Estimates, from a fitted model

Columns: ML-estimated band gap energy [eV]; ML-estimated bulk modulus B [GPa]; ML-estimated highest zone-centre phonon frequency [wavenumbers]
Sm2Bi4Se9: 0.50, 47.6, 180
Ba2K0.97Li0.03IO6: 3.65, 79, 730
CaSi2NiPdO7: 2.59, 116, 1000
Ca4LuO(BiO3)3: 3.30, 65, 680
Sr3Se4: 1.89, 41.9, 200
rhombohedral NaLaO2 (R-3m, no. 166): 5.30, 77, 450
K0.06NdLi2.94Sb2: 0.57, 43.8, 340
SiOSe: 4.23, 19.7, 1000
AgAsNiO2: 1.59, 96, 630
cubic Zn0.99Sn0.01S (F-43m, no. 216): 3.60, 76, 300
Tl9InTe6: 0.46, 23.9, 140
Mg0.2Mn0.8SiN2: 3.75, 185, 970
PbHf0.9Zr0.1O3: 3.61, 118, 760
BiSbS4: 1.33, 33.3, 430
Cu2Zn0.75Cd0.25SnS4 (I-4): 1.45, 70, 350
Zn2Mn2.95Pd0.05O8: 1.65, 171, 670